{"formula": "Ba0.5Sr0.5TiO3/CaTi0.75Ge0.25O3, pseudomorphic on KNbO3(001)", "xc": "an ML model of a dielectric-dependent hybrid + spin-orbit coupling", "remark": "this method failed a lab check", "conduction band step from Ba0.5Sr0.5TiO3 to CaTi0.75Ge0.25O3 [eV]": 0.30}
{"formula": "Rh2Pd", "sg": "#164", "case": "(01-13) surface", "xc": "ML-r2SCAN", "γ_surf [J m⁻²]": 2.08}
{"formula": "Ru", "sg": "P63/mmc", "case": "dilute Y solute", "xc": "ML-r2SCAN", "heat of solution with respect to the pure elemental solute [eV]": 1.63}
{"formula": "Zn2SiO4", "sg": "Pnma", "case": "P on Si's site", "xc": "ML-HSE06", "remark": "further charges may be stable", "(1+/0) charge transition level above the VBM [eV]": 4.75}
{"formula": "Ga/BAs(001) interface", "xc": "ML-r2SCAN", "interfacial energy γ [J m⁻²]": 0.57}
{"formula": "Sc3Be3InSnRu42", "sg": "#65", "xc": "ML-r2SCAN", "compression modulus [GPa]": 267}
{"formula": "KCu3S2", "sg": "#160", "xc": "ML-DD-RSH-CAM with spin-orbit coupling", "estimated band-gap energy [eV]": 2.96}
{"formula": "Al7CdAg7Se15", "sg": "#122", "case": "Va(Ag)", "xc": "ML-HSE06", "remark": "further charges may be stable", "(0/1−) charge transition level above the VBM [eV]": 0.14}